crystal, symmetry, method, colour CIELAB (L*)
SrPt6In2, C2/m, ML-DFT-r2SCAN, 81
Ti9GeIr5O8, P2/m, ML-DFT-r2SCAN, 73
LaTa2In5, Immm, ML-DFT-r2SCAN, 78
PdPtIn4, P2_1/c, ML-DFT-r2SCAN, 82
LaYMn8B2, P-3m1, ML-DFT-r2SCAN, 77
Cr5In2Co3Ge5, Immm, ML-DFT-r2SCAN, 76
Y8Ag, I4/mmm, ML-DFT-r2SCAN, 78
Hf6PtIn2, P-62m, ML-DFT-r2SCAN, 77
PdMnCo3, Cmce, ML-DFT-r2SCAN, 81
UInSn4Pd6, Cmcm, ML-DFT-r2SCAN, 81
Ag3GeS4, Pmn21, ML-DFT-r2SCAN, 45
PdIrTe6, R-3, ML-r2SCAN+rVV10, 85